Surrogate-model predictions

Mobile interstitial In carrying total charge +3 in tetragonal ZrO2 was studied in ML-estimated r2SCAN, where its rate-limiting migration barrier equals 2.14 eV.
Within ML-estimated HSE06, the Fe_i-K_i complex in bulk 2H-WSe2 is found to have a binding energy (positive if they attract) (Fe_i(0) + K_i(+1) → Fe_i–K_i(+1)) of 0.06 eV.
Within surrogate HSE06, a nearest-neighbor pair of interstitial H and Sr substituting for Sn in romarchite (SnO) is found to have a Fermi-level-dependent binding energy at mid-gap of 0.21 eV.
A nearest-neighbor pair of N substituting for O and Lu on the Hf site in monoclinic HfO2 (space group P21/c) was studied in ML-predicted HSE06, where its binding energy when E_F lies at the host's own trapped hole's level equals 1 eV.
Within ML-estimated HSE06, Sb on Si's site next to interstitial vanadium (V, which isn't a vacancy) in diamond cubic Si (space group Fd-3m) is found to have an Eb for Sb_Si⁺ + vanadiumᵢ⁰ + e⁻ ⇌ (Sb_Si-vanadiumᵢ)⁰ (positive = bound) of 0.34 eV.
Within ML-predicted HSE06, interstitial N and substitutional Mg on the Ge site side by side in rutile GeO2 is found to have an energy released by the reaction Mg_Ge(-1) + N_i(+2) → Mg_Ge–N_i(+1) of 2.77 eV.
Within surrogate HSE06, the 1NN complex of Al substituting for Si with one H atom in place of a host Si atom in 4H-SiC (space group P63mc) (remark: shallow levels aren't counted) is found to have a thermodynamic -3/-4 level above the valence band of 3.12 eV.
Zr substituting for Cd adjacent to Br at a site normally held by Te in sphalerite-type CdTe was studied in ML-predicted HSE06 (remark: shallow levels aren't counted), where its transition level below conduction band (+3/+1) equals 0.57 eV.
Within ML-HSE06, a single Re atom replacing Mo directly beside Na on the Mo sublattice in bulk 2H-MoS2 is found to have a binding energy (positive if they attract) (Na_Mo(-2) + Re_Mo(+1) → Na_Mo–Re_Mo(-1)) of 1.12 eV.
Vacancy-assisted Mg on N sites (with V_N) in ZrN (rock-salt) was studied in ML-r2SCAN, where its migration barrier equals 4.14 eV.
Within ML-estimated HSE06, the Ta_Ga-O_i complex in wurtzite GaN (remark: shallow levels aren't counted) is found to have a ε(+2/0) above the valence band maximum of 1.63 eV.
The 1NN complex of substitutional La on the Al site with Ba at a site normally held by Al in α-Al2O3 (space group R-3c) was studied in ML-predicted HSE06, where its binding energy (positive if they attract) (Ba_Al(-1) + La_Al(0) → Ba_Al–La_Al(-1)) equals 0.4 eV.
The Te_Al–V_Al complex in Al (space group Fm-3m) (fcc) was studied in estimated r2SCAN, where its migration enthalpy equals 0.99 eV.
Bi on interstitial sites in the +3 charge state in cubic BN was studied in estimated r2SCAN, where its activation energy for migration equals 3.19 eV.
Within ML-predicted HSE06, substitutional Nb on the In site next to the Se-on-P substitution in zinc-blende InP (space group F-43m) is found to have an energy lowering upon pairing, Nb_In(0) + Se_P(+1) → Nb_In–Se_P(+1) of 0.31 eV.
Within ML-HSE06, Li at an interstitial site directly beside Na at an interstitial site in rhombohedral perovskite LaAlO3 is found to have a binding energy (attraction positive) for Li_i(+1) + Na_i(+1) → Li_i–Na_i(+2) of 0.01 eV.